compound; space group; method; predicted band gap [eV]
Ba7CaCu8InLa7O32; P21; ML-HSE06; 1.69
La6Ni23; I-42m; ML-HSE06; 0.00
Ca2Pd7; R-3m; ML-HSE06; 0.00
As4Li8MgO16Zn; Ima2; ML-HSE06; 5.35
MnO8Pa2Ru; I-4m2; ML-HSE06; 1.64
LaPO4; P-4m2; ML-DD-r²SCANH with spin-orbit coupling; 8.94
BaBiInHfO6; P21/m; ML-DD-r²SCANH with spin-orbit coupling; 4.60
Ge4HN5; P21/c; ML-evGW0; 4.69
AgBr4; C2/m; ML-HSE06; 1.26
CsKAgNbS4; I-4; ML-HSE06; 2.70
SrB2Se4; Cccm; ML-HSE06; 2.52
AlLi6LuN6Zn3; Cmme; ML-DD-r²SCANH with spin-orbit coupling; 3.25
Zn2CdGa12Sb12S3; Pnc2; ML-HSE06 with spin-orbit coupling; 0.60
AlGa3S6; Pc; ML-HSE06; 3.32
ScBrF2; C2/m; an ML model of an optimally tuned hybrid with spin-orbit coupling; 7.09
Hg3O4TeZn2; Cm; ML-HSE06; 0.10